To the reader: each result here is what a machine-learned model estimates the named functional would give, not a calculation or measurement. Some random noise has been added.

According to ML-estimated r2SCAN+rVV10, the work of separation (relaxed separated slabs minus the joined interface, per unit area, with the impurity on its preferred side) for CuAu(101) on Li3PO4(110) (lithiophosphate structure) with 6.5e14 F atoms per square centimetre trapped beneath the film (remark: this method failed a lab check: a work of adhesion's change between two substrates) equals 0.7 J/m2.
Within the ML-estimated r2SCAN approximation, the dopant segregation energy for Mo2C on SiGe(001) with substitutional Be on the Si site at the interface (remark: an idealized interface) takes the value -0.95 eV.
For O substituting for Ge and one O atom in an interstitial position in adjacent positions in the SiGe (F-43m) lattice (remark: all defects neutral), the pairwise binding energy at the ML-estimated HSE06 level of theory is about 3.0 eV.
ML-estimated HSE06 predicts the binding energy (separated minus paired, all defects neutral) for the 1NN complex of the vanadium interstitial with Y on a host lattice site in germanium to be 1.6 eV.
The ML-estimated HSE06 number for the pair binding energy of rutile GeO2 containing a single Au interstitial and substitutional Ti on the Ge site as nearest neighbours (remark: all defects neutral) is about 0.7 eV.
The ML-estimated HSE06 prediction for the total binding energy (fully separated minus clustered, neutral charge states throughout) of a complex of one vacancy and one Al and three Bi on adjoining lattice sites in germanium is about 5.19 eV.
For the interface segregation energy (lowest-energy interface site minus semiconductor bulk site) for WSi2 (MoSi2 type) on Si(001) with a single Ge atom replacing Si at the interface (remark: an idealized interface), the ML-estimated r2SCAN value is about 0.3 eV.
Modelling the Al(111)/tetragonal zirconia-type HfO2(101) junction incorporating Ti at 0.43 monolayer coverage (remark: not checked against measurements) with ML-estimated r2SCAN, one finds that the work of adhesion (energy per area to part the interface into relaxed surfaces, leaving the impurity where the energy is lower) is 2.0 J/m2.
The short answer is that the ML-estimated HSE06 overall cluster binding energy (all species neutral, positive when more stable than the fully separated parts) for the Se2AlV complex in silicon is 6.6 eV.
For a system consisting of the Cu_i defect bound to a vacancy whose nearest neighbours include four Te in Ge, the ML-estimated HSE06 trapping energy (energy released when the neutral cluster binds one more neutral interstitial) is 1.6 eV.
Density functional theory with ML-estimated HSE06 puts the neutral binding energy (referenced to the two isolated neutral defects, positive if pairing is favoured) for a pair of adjacent defects in Ge (Fd-3m) comprising Al substituting for Ge and O at a site normally held by Ge at 1.49 eV.
For reference, the ML-estimated r2SCAN+rVV10 interfacial work of separation (both surfaces relaxed, impurity retained by the one that binds it more strongly) for the Zn(0001)/YF3(010) (β-YF3 structure) stack with 5.4e14 atoms/cm² of C between the layers (remark: this method failed a lab check: a work of adhesion's change between two substrates) is 0.47 J/m2.
Our ML-estimated HSE06 estimate of the pair binding energy (neutral charge states, negative if unbound) for a pair of adjacent defects in wurtzite GaN comprising interstitial Cu and Pt at a site normally held by Ga is 1.90 eV.
Here the interfacial segregation energy for an interface between WGe2 (MoSi2 type) and Si(111) containing the S_i defect (remark: an idealized interface) is given by ML-estimated r2SCAN as -2.5 eV.
Within ML-estimated r2SCAN, the segregation energy per dopant atom for one O atom in an interstitial position at the interface between WC and Si(111) (remark: an idealized interface) comes to -0.64 eV.
